Surrogate-model predictions

## Fm-3m rubidium hexachloroplumbate (111) covered by R-3m bismuth selenide (0001)
ML-predicted r2SCAN+rVV10 results
ideal work of separation: 0.22 J m⁻²

## Fm-3m NbN(100) on R-3 Y6WO12(01-12)
ML-predicted r2SCAN+rVV10 results
remark: this method failed a lab check: work of separation
ideal work of separation: 1.71 J m⁻²

## Pnma bismuth sulfide (100) covered by P-6m2 tantalum nitride (10-11)
ML-predicted r2SCAN+rVV10 results
remark: this method failed a lab check: work of separation
ideal work of separation: 2.67 J m⁻²

## I4mm BaSrTi2O6(110) [perovskite (100)] on P-4m2 InGaAs2(001) [zincblende (100)]
ML-predicted r2SCAN+rVV10 results
ideal work of separation: 1.36 J m⁻²

## R-3m CaCN2(01-12) on P4/nmm SrTiN2(001)
ML-predicted r2SCAN+rVV10 results
ideal work of separation: 0.57 J m⁻²

## Pa-3 iron disulfide (100) covered by Fm-3m sodium chloride (100)
ML-predicted r2SCAN+rVV10 results
ideal work of separation: 0.5 J m⁻²

## Cmcm CaTi<sub>2</sub>O<sub>4</sub> (001) covered by P6<sub>3</sub>/mmc rhodium monotelluride (10-11)
ML-predicted r2SCAN+rVV10 results
ideal work of separation: 1.47 J m⁻²

## Cr(110) on MgTiO3(0001) (ilmenite structure)
ML-predicted r2SCAN+rVV10 results
remark: this method failed a lab check: a work of adhesion's change between two substrates
ideal work of separation: 1.01 J m⁻²